Ag2O3(010)/InP(110) interface / ML-r²SCAN+rVV10 (remark: this method failed a lab check) / interfacial work of separation: 4.45 J m-2
Nb3Se4(10-10)/Th2N2Te(103) interface / ML-r²SCAN+rVV10 (remark: this method failed a lab check) / interfacial work of separation: 1.15 J m-2
Ca2Al2O5(010)/tetragonal BaTiO3(210) interface / ML-r²SCAN+rVV10 (remark: this method failed a lab check) / interfacial work of separation: 2.37 J m-2
GeSb2Te4(0001)/PbTe(110) interface / ML-r²SCAN+rVV10 (remark: this method failed a lab check) / interfacial work of separation: 0.36 J m-2
monoclinic Ga2O3(100)/ZnCr2O4(100) interface / ML-r²SCAN+rVV10 (remark: this method failed a lab check) / interfacial work of separation: 1.31 J m-2
AgBr(100)/BaHI(001) interface / ML-r²SCAN+rVV10 (remark: this method failed a lab check) / interfacial work of separation: 0.41 J m-2
Ta2Se3(10-1)/Na2Te(110) interface / ML-r²SCAN+rVV10 (remark: this method failed a lab check) / interfacial work of separation: 0.36 J m-2
PtS(101)/SrSnO3(010) interface / ML-r²SCAN+rVV10 (remark: this method failed a lab check) / interfacial work of separation: 1.29 J m-2